Machine-learning estimates for possibly hypothetical materials (not calculations):

[ML-r2SCAN meta-GGA] CaSc4N2O (P-6m2), neutral Ca vacancy, Ca-rich: formation enthalpy = 1.58 eV
[ML-r2SCAN meta-GGA] Zr4MnC5 (I4/m), (001) surface: WF = 3.90 eV
[ML-r2SCAN with HSE06 band edges] TaAl₃/4H-SiC(0001) Schottky contact (remark: this method failed a lab check): barrier height Φ_Bn = 1.47 eV
[ML-r2SCAN+rVV10 with HSE06 band edges] Ama2 Sr2SnS4(100) on P63/mmc WSe2(0001): valence band offset ΔE_v (positive if lower in the substrate) = -0.52 eV
[ML-r2SCAN meta-GGA] K2SnCr2O8 (R-3m): conduction-band effective mass = 4.1 m0
[ML-r2SCAN with HSE06's shift] Ge₀.₀₉As₀.₁₄Se₀.₇₇ glass (remark: a learned potential made the glass; this method failed a lab check): predicted optical band gap (Tauc) = 1.63 eV
[ML-r2SCAN with HSE06 band edges] Ti₅Sn₃/Ge(001) Schottky contact (remark: this method failed a lab check): barrier height Φ_Bn = 0.56 eV
[ML-r2SCAN+rVV10] Al2GaAs3 (I-4m2), Ga and Al on each other's sites, charge: 0: energy cost of swapping two nearby atoms = -0.04 eV